Surrogate-model predictions for real and hypothetical materials

At the ML-DFT-HSE06 level, Cs6K5Tl9F30 (space group P21/c) shows an electronic part of the relative permittivity (εel) of 2.53.
According to ML-DFT-HSE06, the (001) surface of Ba3SrSb2O9 (space group C2/c) (from the bulk band edges) has an ionization potential of 4.89 eV.